Compound  Theory  Remark  Predicted E_Tauc [eV]
non-crystalline S5Sb47Se40Te8  ML-r²SCAN with HSE06's shift  a learned potential made the glass; this method failed a lab check  0.93
non-crystalline Sb17Se57Te26  ML-r²SCAN with HSE06's shift  a learned potential made the glass; this method failed a lab check  0.87
amorphous Sb6Sn89Se5  ML-r²SCAN with HSE06's shift  a learned potential made the glass; this method failed a lab check  0.29
amorphous P55Si45 oxynitride with 85% N  ML-r²SCAN with HSE06's shift  a learned potential made the glass; this method failed a lab check  4.69
amorphous Nb33Zr30Ti25Si12 oxide  ML-r²SCAN with HSE06's shift  a learned potential made the glass; this method failed a lab check  4.27
non-crystalline Si0.94Zr0.06OxNy (N/(N+O) = 0.59)  ML-r²SCAN with HSE06's shift  a learned potential made the glass; this method failed a lab check  3.90
non-crystalline Si0.66Y0.34OxNy (N/(N+O) = 0.72)  ML-r²SCAN with HSE06's shift  a learned potential made the glass; this method failed a lab check  4.15
non-crystalline Zr0.51Al0.25Ti0.24O1.875  ML-r²SCAN with HSE06's shift  a learned potential made the glass; this method failed a lab check  4.40
amorphous Mo41Si35Al24 oxide  ML-r²SCAN with HSE06's shift  a learned potential made the glass; this method failed a lab check  4.29
non-crystalline Zr0.73Y0.17Al0.1O1.865  ML-r²SCAN with HSE06's shift  a learned potential made the glass; this method failed a lab check  5.20
non-crystalline P45S4Se29Te22  ML-r²SCAN with HSE06's shift  a learned potential made the glass; this method failed a lab check  1.06
amorphous Se97Nb3 oxide  ML-r²SCAN with HSE06's shift  a learned potential made the glass; this method failed a lab check  4.16
non-crystalline Al0.68La0.17Si0.15O1.575  ML-r²SCAN with HSE06's shift  a learned potential made the glass; this method failed a lab check  6.41
amorphous Zr72Co28 oxynitride with 19% N  ML-r²SCAN with HSE06's shift  a learned potential made the glass; this method failed a lab check  3.53
non-crystalline Si0.83Hf0.09P0.08OxNy (N/(N+O) = 0.22)  ML-r²SCAN with HSE06's shift  a learned potential made the glass; this method failed a lab check  5.07
amorphous Si67Al14B12Zr7 oxynitride with 50% N  ML-r²SCAN with HSE06's shift  a learned potential made the glass; this method failed a lab check  3.98
non-crystalline Ge9Se18Te73  ML-r²SCAN with HSE06's shift  a learned potential made the glass; this method failed a lab check  0.64
non-crystalline Si0.72Na0.28O1.58  ML-r²SCAN with HSE06's shift  a learned potential made the glass; this method failed a lab check  6.16
non-crystalline Al0.51Na0.28Si0.21O1.325  ML-r²SCAN with HSE06's shift  a learned potential made the glass; this method failed a lab check  5.52
amorphous Zr43Hf42Sc15 oxide  ML-r²SCAN with HSE06's shift  a learned potential made the glass; this method failed a lab check  5.22
non-crystalline Al0.45Sr0.36Ca0.1Ti0.09O1.315  ML-r²SCAN with HSE06's shift  a learned potential made the glass; this method failed a lab check  4.87
non-crystalline Si0.71Al0.14B0.1Zr0.05OxNy (N/(N+O) = 0.7)  ML-r²SCAN with HSE06's shift  a learned potential made the glass; this method failed a lab check  3.85
non-crystalline As14Ge63Te23  ML-r²SCAN with HSE06's shift  a learned potential made the glass; this method failed a lab check  0.33
non-crystalline Si0.78Sr0.22O1.78  ML-r²SCAN with HSE06's shift  a learned potential made the glass; this method failed a lab check  6.53